Machine-learning estimates, not calculations

Calculations on one Be atom in place of a host Hf atom next to Ca substituting for Hf in monoclinic HfO2 with estimated HSE06 (remark: shallow levels aren't counted) yield a -2/-4 ionization level above the VBM of 2.29 eV. With ML-estimated HSE06, we obtain for the Ba-on-Zr substitution directly beside substitutional Re on the Zr site in monoclinic ZrO2 (remark: shallow levels aren't counted) a -1/-2 thermodynamic level (from VBM) of 4.12 eV. With surrogate HSE06, we obtain for the Ta_Ga-Be_i complex in wurtzite GaN (remark: shallow levels aren't counted) a transition level above valence band (+1/0) of 3.19 eV. Calculations on a B atom occupying a Si site paired with Cl in place of one Si atom in silicon with estimated HSE06 (remark: shallow levels aren't counted) yield a ε(+2/+1) referenced to the valence band edge of 0.61 eV.